According to ML-r2SCAN with HSE06 band edges, Pd3B on Ge(110) (remark: this method failed a lab check) has an n-type Schottky barrier of 0.6 eV.

At the ML-r2SCAN with HSE06 band edges level, the InAs(110)–PtSn interface (remark: this method failed a lab check) shows an n-type Schottky barrier of -0.3 eV.

At the ML-r2SCAN with HSE06 band edges level, the Ge(111)–TaPd2 interface (remark: this method failed a lab check) shows an n-type Schottky barrier of 0.6 eV.

At the ML-r2SCAN with HSE06 band edges level, Zr2Cu on BeTe(001) (remark: this method failed a lab check) shows an n-type Schottky barrier of 1.5 eV.

According to ML-r2SCAN with HSE06 band edges, the GaN(000-1)–Ti2N interface (remark: this method failed a lab check) has an n-type Schottky barrier of 0.8 eV.

According to ML-r2SCAN with HSE06 band edges, ScNi2 on diamond(001) (remark: this method failed a lab check) has an n-type Schottky barrier of 4.0 eV.

At the ML-r2SCAN with HSE06 band edges level, the 4H-SiC(0001)–LaC2 interface (remark: this method failed a lab check) shows an n-type Schottky barrier of 1.1 eV.

At the ML-r2SCAN with HSE06 band edges level, the AlSb(001)–CoSn2 interface (remark: this method failed a lab check) shows an n-type Schottky barrier of 1.0 eV.

At the ML-r2SCAN with HSE06 band edges level, the Ge(110)–HfSn interface (remark: this method failed a lab check) shows an n-type Schottky barrier of 0.5 eV.

At the ML-r2SCAN with HSE06 band edges level, the Si(001)–YNi interface (remark: this method failed a lab check) shows an n-type Schottky barrier of 0.3 eV.

At the ML-r2SCAN with HSE06 band edges level, the GaN(0001)–Au2Ga interface (remark: this method failed a lab check) shows an n-type Schottky barrier of 1.0 eV.

According to ML-r2SCAN with HSE06 band edges, the Ge(001)–HfNi2Si2 interface (remark: this method failed a lab check) has an n-type Schottky barrier of 0.6 eV.

At the ML-r2SCAN with HSE06 band edges level, the Si(001)–NbAu2 interface, with Be segregation (remark: this method failed a lab check) shows an n-type Schottky barrier of 0.5 eV.

According to ML-r2SCAN with HSE06 band edges, VPt on 6H-SiC(0001) (remark: this method failed a lab check) has an n-type Schottky barrier of 1.5 eV.

At the ML-r2SCAN with HSE06 band edges level, the H-terminated diamond(110)–Pt3In interface (remark: this method failed a lab check) shows an n-type Schottky barrier of 4.9 eV.

According to ML-r2SCAN with HSE06 band edges, Ti3Pd5 on SiGe(110) (remark: this method failed a lab check) has an n-type Schottky barrier of 0.7 eV.

According to ML-r2SCAN with HSE06 band edges, the Ge(111)–RhIn interface (remark: this method failed a lab check) has an n-type Schottky barrier of 0.7 eV.

At the ML-r2SCAN with HSE06 band edges level, the Si(110)–MgEr interface (remark: this method failed a lab check; 4f levels left out) shows an n-type Schottky barrier of 0.4 eV.

According to ML-r2SCAN with HSE06 band edges, ZrOs on c-BN(001) (remark: this method failed a lab check) has an n-type Schottky barrier of 3.4 eV.

According to ML-r2SCAN with HSE06 band edges, the BAs(001)–AuCu interface (remark: this method failed a lab check) has an n-type Schottky barrier of 1.3 eV.

At the ML-r2SCAN with HSE06 band edges level, the H-terminated diamond(001)–Zr3Au interface (remark: this method failed a lab check) shows an n-type Schottky barrier of 4.4 eV.

According to ML-r2SCAN with HSE06 band edges, the β-Ga2O3(-201)–PtIn2 interface (remark: this method failed a lab check) has an n-type Schottky barrier of 0.7 eV.

At the ML-r2SCAN with HSE06 band edges level, the GaN(0001)–Gd3Si5 interface (remark: this method failed a lab check; 4f levels left out) shows an n-type Schottky barrier of 0.6 eV.

At the ML-r2SCAN with HSE06 band edges level, ZrW2 on Si(001), with segregated Te (remark: this method failed a lab check) shows an n-type Schottky barrier of 0.3 eV.

At the ML-r2SCAN with HSE06 band edges level, the β-Ga2O3(001)–Ir interface (remark: this method failed a lab check) shows an n-type Schottky barrier of 1.3 eV.

According to ML-r2SCAN with HSE06 band edges, Ti2Ga3 on CdTe(001) (remark: this method failed a lab check) has an n-type Schottky barrier of 0.4 eV.

At the ML-r2SCAN with HSE06 band edges level, the c-BN(001)–PdSn interface (remark: this method failed a lab check) shows an n-type Schottky barrier of 3.3 eV.

According to ML-r2SCAN with HSE06 band edges, the GaP(110)–YPt2 interface (remark: this method failed a lab check) has an n-type Schottky barrier of 1.2 eV.

At the ML-r2SCAN with HSE06 band edges level, the AlSb(001)–NiBi2 interface (remark: this method failed a lab check) shows an n-type Schottky barrier of 1.0 eV.

At the ML-r2SCAN with HSE06 band edges level, the N-terminated diamond(001)–HfGa2 interface (remark: this method failed a lab check) shows an n-type Schottky barrier of 3.3 eV.

According to ML-r2SCAN with HSE06 band edges, the 3C-SiC(001)–VSi2 interface (remark: this method failed a lab check) has an n-type Schottky barrier of 0.4 eV.

At the ML-r2SCAN with HSE06 band edges level, Hf5Si3 on Si(001) (remark: this method failed a lab check) shows an n-type Schottky barrier of 0.3 eV.